Estimates, from a fitted model

Columns: ML-estimated band gap [eV]; ML-estimated bulk modulus B [GPa]; ML-estimated enthalpy of formation [eV/atom]; ML-estimated thermal conductivity λ [W/(m K)]
RbBaS4As | 2.93, 21, -1.2, 0.99
Cr2HfO8 (P-3m1) | 2.24, 47, -2.2, 4.07
Sm6NiGe1.96In0.04S14 | 2.01, 67, -1.7, 1.06
yttrium aluminum zinc sulfide YAlZn2S5 | 3.28, 63, -1.5, 1.58
cesium vanadium silver telluride Cs2VAgTe4 | 0.90, 14, -0.69, 0.54
HAg2C2Se2ClN2 | 3.13, 18, 0.04, 0.71
indium iron telluride In2FeTe4 | 0.92, 29, -0.33, 1.67
scandium zinc gallium oxide Sc0.6ZnGa1.4O4 | 4.30, 180, -2.5, 9.8
rubidium sodium bismuth chloride Rb2NaBiCl6 | 3.19, 19, -1.7, 0.51
cesium tin gold sulfide CsSnAuS3 | 2.44, 16, -0.71, 0.61
Mg3TeO6 | 4.56, 150, -2.5, 5.7
Eu(SbO2)2 | 1.93, 38, -2.1, 1.86
Cs2MgSi3Se8 (P212121) | 2.92, 17, -1.0, 0.62
magnesium antimonide Mg4Sb3 | 0.73, 38, -0.47, 1.61
AsLu3Na4S6Se2 | 2.46, 44, -1.6, 1.14
BaLa1.64Bi0.36CuO5 | 1.90, 100, -2.7, 1.69
Cu0.2Mn0.8SiO3 | 3.31, 110, -2.6, 3.79
yttrium hafnium telluride Y2HfTe5 | 0.32, 48, -1.4, 1.05
CsBaBr1.93F1.07 | 6.75, 23, -2.9, 0.71
AgPSe3 (C2/m) | 1.87, 21, -0.18, 0.89
Cs2Sn0.97Ga0.02Cl5.98 | 4.45, 10, -1.8, 0.81
K2O11Re2Se2 | 3.22, 28, -1.5, 1.42
magnesium zinc oxide Mg0.85Zn0.15O | 6.44, 160, -2.9, 9.3
indium silver sulfide InAg3S3 | 1.56, 45, -0.36, 0.343